Learned estimates of DFT results for materials that may not exist.

formula	functional	mass density (ρ) [g cm⁻³]
a-Se0.48As0.31S0.14Ga0.07	an ML model of a learned potential	4.09
a-Si0.61Al0.17Mg0.14La0.08O1.73	an ML model of a learned potential	2.77
amorphous Si68La26Ta6 oxide	an ML model of a learned potential	3.66
amorphous silicon scandium titanium aluminum oxynitride (Sc/(Si+Sc+Ti+Al) = 0.23, Ti/(Si+Sc+Ti+Al) = 0.11, Al/(Si+Sc+Ti+Al) = 0.08, N/(N+O) = 0.31)	an ML model of a learned potential	2.99
amorphous germanium aluminum lanthanum oxynitride (Al/(Ge+Al+La) = 0.31, La/(Ge+Al+La) = 0.07, N/(N+O) = 0.36)	an ML model of a learned potential	4.00
a-S0.49Ge0.2As0.16Se0.15	an ML model of a learned potential	2.99
a-Se0.4Te0.3As0.19S0.09Ge0.02	an ML model of a learned potential	4.60
a-S0.57As0.17Ge0.16Si0.1	an ML model of a learned potential	2.62
amorphous Mg52Si29Th19 oxynitride with 20% N	an ML model of a learned potential	3.92
amorphous Si67Sc33 oxide	an ML model of a learned potential	2.61
a-Y0.48Si0.44La0.08O1.72	an ML model of a learned potential	4.18
amorphous Al93Mg7 oxynitride with 27% N	an ML model of a learned potential	2.96